# Values estimated by a neural network for real and hypothetical materials

Compound; Space group; Functional; Modulus of rigidity (G) [GPa]
Pb24K5; I-43m, no. 217; ML-r2SCAN; 8.6
CoCd2O4; Fd-3m, no. 227; ML-r2SCAN+U; 44.0
Ga2V4Sc6Te13; R32, no. 155; ML-r2SCAN+rVV10; 30.4
Ga2Cu2ScY; P-3m1, no. 164; ML-r2SCAN; 60